Estimated by a model fitted to DFT

Calculations on an YH2 (110)/TiGa3 (001) stack with estimated r2SCAN+rVV10 yield an interfacial work of separation of 1.7 J/m2.
Calculations on Pmmn Cu3Sn(001) on Ibam SiS2(110) with estimated r2SCAN+rVV10 (remark: this method failed a lab check: work of separation) yield an interfacial work of separation of 0.3 J/m2.